{"formula": "HfTi₇V₈Ga₈Mo₈", "sg": "P312", "xc": "ML-r²SCAN", "ε_2 at 0.75 eV excluding the intraband (Drude) term": 52}
{"formula": "CaAu₂In intermetallic", "sg": "P6₃/mmc", "xc": "ML-r²SCAN", "ε_2 at 0.75 eV excluding the intraband (Drude) term": 46}
{"formula": "NbMnRh₄ intermetallic", "sg": "F4̄3m", "xc": "ML-r²SCAN", "ε_2 at 0.75 eV excluding the intraband (Drude) term": 83}
{"formula": "Ca₃SnIr₄ intermetallic", "sg": "P4/mmm", "xc": "ML-r²SCAN", "ε_2 at 0.75 eV excluding the intraband (Drude) term": 29}
{"formula": "Sm2Ir2Al", "sg": "Immm", "xc": "ML-r²SCAN", "ε_2 at 0.75 eV excluding the intraband (Drude) term": 45}
{"formula": "Y12Ni5Ba", "sg": "Immm", "xc": "ML-r²SCAN", "ε_2 at 0.75 eV excluding the intraband (Drude) term": 43}
{"formula": "Ta₄CuGe (tantalum copper germanide)", "sg": "P4/mcc", "xc": "ML-r²SCAN", "ε_2 at 0.75 eV excluding the intraband (Drude) term": 37}
{"formula": "MgZn₅C₆ (magnesium zinc carbide)", "sg": "C2/m", "xc": "ML-r²SCAN", "ε_2 at 0.75 eV excluding the intraband (Drude) term": 14}
{"formula": "Ac₅C₃P", "sg": "C2/m", "xc": "ML-r²SCAN", "ε_2 at 0.75 eV excluding the intraband (Drude) term": 12}
{"formula": "Ti₄As₂TeSe", "sg": "P2/m", "xc": "ML-r²SCAN", "ε_2 at 0.75 eV excluding the intraband (Drude) term": 35}
{"formula": "WNi₂ intermetallic", "sg": "P6/mmm", "xc": "ML-r²SCAN", "ε_2 at 0.75 eV excluding the intraband (Drude) term": 27}
{"formula": "La₃Mg intermetallic", "sg": "P6₃/mmc", "xc": "ML-r²SCAN", "ε_2 at 0.75 eV excluding the intraband (Drude) term": 64}
{"formula": "SrNiCuIn₅ intermetallic", "sg": "Imm2", "xc": "ML-r²SCAN", "ε_2 at 0.75 eV excluding the intraband (Drude) term": 43}
{"formula": "Ta11W", "sg": "Cmmm", "xc": "ML-r²SCAN", "ε_2 at 0.75 eV excluding the intraband (Drude) term": 16}
{"formula": "Zr₃PtIn₃ intermetallic", "sg": "P6̄", "xc": "ML-r²SCAN", "ε_2 at 0.75 eV excluding the intraband (Drude) term": 43}
{"formula": "Hf₂PoBiPd₇", "sg": "R3̄m", "xc": "ML-r²SCAN", "ε_2 at 0.75 eV excluding the intraband (Drude) term": 33}